{"formula": "CdKBr3 (100)", "sg": "Pnma, no. 62", "case": "from the bulk band edges", "xc": "ML-r2SCAN+rVV10", "valence band maximum below the vacuum level [eV]": 7.17}
{"formula": "NaYBaSe3 (001)", "sg": "P21/m, no. 11", "case": "from the bulk band edges", "xc": "ML-DFT-HSE06", "valence band maximum below the vacuum level [eV]": 5.02}
{"formula": "SrHfS3", "sg": "C2/m", "case": "(101) surface, from the bulk band edges", "xc": "ML-r2SCAN+rVV10", "valence band maximum below the vacuum level [eV]": 5.89}
{"formula": "BaLiBO3 (10-14)", "sg": "R3m, no. 160", "case": "from the bulk band edges", "xc": "ML-DFT-HSE06", "valence band maximum below the vacuum level [eV]": 5.49}
{"formula": "Hg2CdS3 (110)", "sg": "Cmc21, no. 36", "case": "from the bulk band edges", "xc": "ML-r2SCAN+rVV10", "valence band maximum below the vacuum level [eV]": 5.86}
{"formula": "Al2SnSe", "sg": "I-42d", "case": "(001) surface, from the bulk band edges", "xc": "ML-DFT-HSE06", "valence band maximum below the vacuum level [eV]": 5.47}
{"formula": "TlNa4Br5 (101)", "sg": "Immm, no. 71", "case": "from the bulk band edges", "xc": "ML-DFT-HSE06", "valence band maximum below the vacuum level [eV]": 5.89}
{"formula": "Sr2TmSbO6", "sg": "P21/c", "case": "(010) surface, from the bulk band edges", "xc": "ML-DFT-HSE06", "remark": "4f levels left out", "valence band maximum below the vacuum level [eV]": 7.47}
{"formula": "Ca2TiO4", "sg": "I-42m", "case": "(100) surface, from the bulk band edges", "xc": "ML-DFT-r2SCAN", "valence band maximum below the vacuum level [eV]": 5.74}
{"formula": "GeSi2Se6 (11-1)", "sg": "C2/c, no. 15", "case": "from the bulk band edges", "xc": "ML-DFT-HSE06", "valence band maximum below the vacuum level [eV]": 6.19}
{"formula": "BaCu2(BO3)2", "sg": "I-42m", "case": "(114) surface, from the bulk band edges", "xc": "ML-DFT-HSE06", "valence band maximum below the vacuum level [eV]": 6.01}
{"formula": "Al2AgF8", "sg": "C2/m", "case": "(010) surface, from the bulk band edges", "xc": "ML-DFT-HSE06", "valence band maximum below the vacuum level [eV]": 10.31}
{"formula": "boron subphosphide (011)", "sg": "Pmna, no. 53", "case": "from the bulk band edges", "xc": "ML-DFT-r2SCAN", "valence band maximum below the vacuum level [eV]": 6.56}
{"formula": "BaMgF4 (100)", "sg": "Pnma, no. 62", "case": "from the bulk band edges", "xc": "ML-DFT-HSE06", "valence band maximum below the vacuum level [eV]": 8.69}
{"formula": "AgCd2P2O8 (1-11)", "sg": "P-1, no. 2", "case": "from the bulk band edges", "xc": "ML-DFT-HSE06", "valence band maximum below the vacuum level [eV]": 7.84}
{"formula": "W6NbKS14 (10-10)", "sg": "P-6, no. 174", "case": "from the bulk band edges", "xc": "ML-DFT-HSE06", "valence band maximum below the vacuum level [eV]": 5.06}